Surrogate-model predictions

estimated r²SCAN+rVV10 gives Fm-3m Pd(100)/Fd-3m MgAl2O4(100) (remark: this method failed a lab check: work of separation) a work of separation of 1.5 J/m².

estimated r²SCAN+rVV10 predicts that I4/mcm Ir3Si(101)/P42/mnm IrO2(110) has a work of separation of 2.5 J/m².

estimated r²SCAN+rVV10 predicts that Pm-3m Sr3SnO(100) on Pnma CaTiO3(100) (remark: this method failed a lab check: work of separation) has a work of separation of 1.4 J/m².

estimated r²SCAN+rVV10 gives C2/m TaTe2(20-1)/I4/mcm Co2B(211) a work of separation of 1.2 J/m².

estimated r²SCAN+rVV10 gives the Re(0001)/Si-terminated Ti3SiC2(0001) (312 MAX type) interface (remark: this method has passed no lab check, and failed one on pairs that react) a work of separation of 4.6 J/m².

estimated r²SCAN+rVV10 predicts that P63/mmc Re(0001) on I41/a ZrGeO4(103) (remark: this method failed a lab check: work of separation) has a work of separation of 2.3 J/m².

estimated r²SCAN+rVV10 predicts that Fm-3m Co(111)/R-3m RbTmS2(10-11) (remark: this method failed a lab check: work of separation) has a work of separation of 1.1 J/m².

estimated r²SCAN+rVV10 gives P6/mmm YGa2(0001)/P42/mnm MgF2(110) (remark: this method failed a lab check: work of separation) a work of separation of 0.9 J/m².